Approximate values from a learned model for real and hypothetical materials

At the ML-r2SCAN+rVV10 level, Ge₃₅Te₂₁S₄₄ glass (remark: a learned potential made the glass) shows a mass per unit volume of 3.78 g/cc.
At the ML-hybrid DFT (HSE06) level, Ga₇In₈BTe₈O₄₈ [P3] shows an estimated bandgap energy of 3.01 eV.
According to ML-r2SCAN+rVV10, AcTl₃Se₆ [Cmc2₁] has an E_form of -0.74 eV/atom.
At the ML-DFT (r2SCAN) level, KAg3O2 [Ibam] shows a static ε_r of 8.3.
At the ML-r2SCAN+rVV10 level, the neutral Tb vacancy (V_Tb) in Tb₂BaS₄ [Pnma] (Tb-rich) shows a formation energy E_f of 9.74 eV.
At the ML-r2SCAN+rVV10 level, a (2 1 0) slab of SeO₃ (selenium(VI) oxide) [C2] shows an ionization potential of 9.07 eV.
According to ML-r2SCAN+rVV10, a NbS₂ contact to 1L MoTe₂ has a work of separation without relaxation of 0.37 J/m².
According to ML-DFT (r2SCAN), the neutral Nb vacancy (V_Nb) in Nb₃TaLi₄O₁₂ [R3] (Nb-rich) has a formation energy E_f of 14.24 eV.
According to ML-hybrid DFT (HSE06), SnCaTeO₆ [Pna2₁] has an estimated bandgap energy of 3.82 eV.
According to ML-RPBE, the (110) surface of AgRh2O4 [P2/m] has a ΔE_H (RPBE) of -0.94 eV.
At the ML-DFT (r2SCAN) level, Zn₄Tm₈Ba₅O₂₁ [I4/m] shows an E_form of -3.22 eV/atom.
At the ML-DFT (r2SCAN) level, Ga₂Sb₃As₃P₁₂O₄₈ [P1̄] shows an electron effective mass m* of 1.18 m_e.
At the ML-r2SCAN+rVV10 level, monolayer GaS on VN(100) shows a work of separation without relaxation of 0.49 J/m².
According to ML-DFT (r2SCAN), Ir₆Ga₈Mn₂LaCa₃ [Cmmm] has a room-temperature resistivity of 67 μΩ-cm.
According to ML-r2SCAN+rVV10, amorphous Te47La42Ti11 oxide (remark: a learned potential made the glass) has a mass per unit volume of 5.59 g/cc.
According to ML-DFT (r2SCAN), Bi₂Co₄Fe₃ [Pmma] (remark: without LO-TO splitting) has a highest phonon wavenumber at q = 0 (without LO–TO splitting) of 301 cm⁻¹.
According to ML-DFT (r2SCAN), a (1 1 0) slab of Sn₂NbMn₃O₉ [P4mm] has a work function φ of 4.64 eV.
According to ML-r2SCAN+rVV10 with HSE06 band edges, a Pb (100) contact to 1L antimonene (remark: this method failed a lab check) has an n-SBH of 0.68 eV.
At the ML-DFT (r2SCAN) level, a (0 1 0) slab of FeMn₉Si₄ [I222] shows a work function φ of 4.20 eV.
According to ML-hybrid DFT (HSE06), a (21̄1̄3) slab of PbGe₅₁ [R3] (from the bulk band edges) has an ionization potential of 4.77 eV.
According to ML-r2SCAN+rVV10 with HSE06 band edges, the Zr₅Ge₃ (101̄0) [P6₃/mcm]/SrCN₂ (011̄2) [R3̄m] interface, fit 2 (remark: this method failed a lab check) has an n-SBH of 1.03 eV.
According to ML-HSEsol, Hf₂Ba₃Se₇ [I4/mmm] has a static ε_r of 47.0.
According to ML-DFT (r2SCAN), Co₁₅Fe₃Mn₃Hf₆Si₄B₆ [Cmcm] has a bulk modulus K of 213 GPa.
At the ML-r2SCAN+rVV10 level, C10Na12Co2N2O10 [Pc] shows an E_form of -1.07 eV/atom.